Neural-network predictions (not calculations):

With ML-HSE, we obtain for Sr$_2$LaTaO$_6$ (P2$_1$/c) an electronic permittivity of 3.88.
Calculations on MgGa$_{10}$O$_{16}$ (P6$_3$cm) with ML-r²SCAN yield an electronic permittivity by r2SCAN of 3.76.
With ML-HSE, we obtain for Gd3Y3TaSbO14 (Fm-3m) an electronic permittivity of 4.05.
With ML-r²SCAN, we obtain for MgBe$_3$O$_4$ (P$\bar{4}$3m) an electronic permittivity by r2SCAN of 2.92.
Calculations on ScGeBO$_5$ (P6$_3$/mmc) with ML-r²SCAN yield an electronic permittivity of 3.53.
Calculations on C$_6$H$_{12}$N$_2$O$_5$S (P$\bar{1}$) with ML-r²SCAN yield an electronic permittivity by r2SCAN of 2.56.
With ML-r²SCAN, we obtain for SrAsO$_2$(NO$_3$) (Cm) an electronic permittivity of 2.73.
Calculations on ZnSc$_3$InAl$_4$TiO$_{15}$ (C2/m) with ML-r²SCAN yield an electronic permittivity of 3.78.
Calculations on K$_2$Li$_4$TaCuSn$_4$Te$_{10}$ (P$\bar{4}$2m) with ML-r²SCAN yield an electronic permittivity by r2SCAN of 9.8.
With ML-r²SCAN, we obtain for Ca3Al2P4 (C2/c) an electronic permittivity of 7.59.
Calculations on KRb2ZnBCl7 (P1) with ML-HSEsol yield an electronic permittivity of 2.44.
Calculations on Na$_2$Pb$_2$Ti$_2$O$_7$ (P$\bar{3}$) with ML-r²SCAN yield an electronic permittivity by r2SCAN of 3.93.
Calculations on Sr$_2$MgSO$_6$ (I4/m) with ML-r²SCAN yield an electronic permittivity by r2SCAN of 3.32.
With ML-HSE, we obtain for LiGa$_4$VO$_8$ (C2/m) an electronic permittivity of 3.63.
With ML-HSE, we obtain for FrBeF3 (P212121) an electronic permittivity of 2.04.
Calculations on KTaMoO$_6$ (Ima2) with ML-r²SCAN yield an electronic permittivity of 4.33.